Learned estimates of DFT results for materials that may not exist (not first-principles results).

When N vacancy in CdSiNP [Cc] is calculated with ML-DD-RSH-CAM (remark: further charges may be stable), the E(+/0) - E_VBM is 1.8 eV.

We ran ML-r2SCAN with HSE06 band edges on Nd on Y's site in Y2OS2 [P21/c] (remark: further charges may be stable; 4f levels left out) and found that its E(+/0) - E_VBM is 0.1 eV.

When interstitial O in C11H17ClO3Pd [P-1] is calculated with ML-r2SCAN with HSE06 band edges (remark: further charges may be stable), the E(+/0) - E_VBM is 0.5 eV.

When a Sn interstitial (Sn_i) in Lu2 O7 Sn2 [Fd-3m] is calculated with ML-DD-RSH-CAM (remark: further charges may be stable), the E(+/0) - E_VBM is 5.3 eV.

We ran ML-r2SCAN with HSE06 band edges on interstitial H (H_i) in In1 O4 V1 [P2/c] (remark: further charges may be stable) and found that its E(+/0) - E_VBM is 2.4 eV.

When a Sc-on-Bi antisite defect (Sc_Bi) in Bi1 O6 Sc3 [Pbcm] is calculated with ML-HSE06 (remark: further charges may be stable), the E(+/0) - E_VBM is 0.7 eV.

We ran ML-DD-RSH-CAM on a Si-site vacancy (V_Si) in In2 Mg1 P4 Si1 [P321] (remark: further charges may be stable) and found that its E(+/0) - E_VBM is 0.9 eV.

We ran ML-r2SCAN with HSE06 band edges on Ge on Mn's site in PaMnSnGeSe4 [I4] (remark: further charges may be stable) and found that its E(+/0) - E_VBM is 0.3 eV.

We ran ML-r2SCAN with HSE06 band edges on Cu on Cs's site in CsCuMoS4 [I-4] (remark: further charges may be stable) and found that its E(+/0) - E_VBM is 0.3 eV.

When Sr-site Mg (Mg_Sr) in C1 N2 Sr1 [I-42d] is calculated with ML-DD-RSH-CAM (remark: further charges may be stable), the E(+/0) - E_VBM is 1.1 eV.

We ran ML-HSE06 on N vacancy in ZnC6O8N2·2H2O [C2/c] (remark: further charges may be stable) and found that its E(+/0) - E_VBM is 1.0 eV.

We ran ML-HSE06 on Rb-site Al (Al_Rb) in O5 Pa1 Rb1 V1 [P1] (remark: further charges may be stable) and found that its E(+/0) - E_VBM is 1.8 eV.

When a S-on-Ag antisite defect (S_Ag) in Ag1 Ir1 S2 [P6_3/mmc] is calculated with ML-r2SCAN+rVV10 with HSE06 band edges (remark: further charges may be stable), the E(+/0) - E_VBM is 0.5 eV.

We ran ML-r2SCAN with HSE06 band edges on Al-site Ho (Ho_Al) in mullite-type Bi2Al4O9 (remark: further charges may be stable; 4f levels left out) and found that its E(+/0) - E_VBM is 0.8 eV.

When P-site S (S_P) in Li1 P2 [P4_32_12] is calculated with ML-HSE06 (remark: further charges may be stable), the E(+/0) - E_VBM is 1.3 eV.

We ran ML-r2SCAN with HSE06 band edges on V on Sn's site in Cu6Zn3Sn3Se4S8 [Cm] (remark: further charges may be stable) and found that its E(+/0) - E_VBM is 0.2 eV.

We ran ML-r2SCAN with HSE06 band edges on a Mn-site vacancy (V_Mn) in LiMnO4·3H2O [P6_3mc] (remark: further charges may be stable) and found that its E(+/0) - E_VBM is 2.3 eV.

We ran ML-HSE06 on Cl on S's site in HgS [F-43m] (remark: further charges may be stable) and found that its E(+/0) - E_VBM is 0.4 eV.

We ran ML-HSE06 on a Ba-site vacancy (V_Ba) in Ba1 In2 O4 [Pnma] (remark: further charges may be stable) and found that its E(+/0) - E_VBM is 0.8 eV.

When O on P's site in ZnSnP14 [Pnma] is calculated with ML-r2SCAN with HSE06 band edges (remark: further charges may be stable), the E(+/0) - E_VBM is 1.2 eV.

When Ga-site Cr (Cr_Ga) in Al2 Ga1 P3 [Cc] is calculated with ML-HSE06 (remark: further charges may be stable), the E(+/0) - E_VBM is 0.4 eV.

When an O interstitial (O_i) in Al1 Na1 O2 [R-3m] is calculated with ML-HSE06 (remark: further charges may be stable), the E(+/0) - E_VBM is 0.9 eV.

We ran ML-HSE06 on a P-on-Al antisite defect (P_Al) in Al1 P3 Sr3 [Pnma] (remark: further charges may be stable) and found that its E(+/0) - E_VBM is 0.8 eV.

We ran ML-r2SCAN with HSE06 band edges on Sb on Ge's site in Cu2CdGeTe2O2 [C2] (remark: further charges may be stable) and found that its E(+/0) - E_VBM is 0.5 eV.

When Mo-site Fe (Fe_Mo) in Mo1 Se2 [R3m] is calculated with ML-HSE06 (remark: further charges may be stable), the E(+/0) - E_VBM is 0.1 eV.

We ran ML-HSE06 on an Ag interstitial (Ag_i) in Ag4 P3 Se4 [P-1] (remark: further charges may be stable) and found that its E(+/0) - E_VBM is 1.6 eV.

We ran ML-HSE06 on Mg-site Al (Al_Mg) in Cu1 Ga1 Mg2 Se4 [I-42m] (remark: further charges may be stable) and found that its E(+/0) - E_VBM is 2.2 eV.

We ran ML-r2SCAN+rVV10 with HSE06 band edges on As-site Se (Se_As) in As2 Mg1 Sn1 [I-42d] (remark: further charges may be stable) and found that its E(+/0) - E_VBM is 1.2 eV.

When O-site N (N_O) in Bi1 Ca2 O6 V1 [Cmc2_1] is calculated with ML-HSE06 (remark: further charges may be stable), the E(+/0) - E_VBM is 0.6 eV.

When a Ga-on-Cu antisite defect (Ga_Cu) in Cu2 Ga1 N4 Ta1 [P1] is calculated with ML-r2SCAN with HSE06 band edges (remark: further charges may be stable), the E(+/0) - E_VBM is 1.4 eV.

We ran ML-HSE06 on a F-site vacancy (v_F) in F6 Li2 V1 [P2/m] (remark: further charges may be stable) and found that its E(+/0) - E_VBM is 1.7 eV.

We ran ML-r2SCAN with HSE06 band edges on Ho on Ca's site in Ca3SiO [Imma] (remark: further charges may be stable; 4f levels left out) and found that its E(+/0) - E_VBM is 0.6 eV.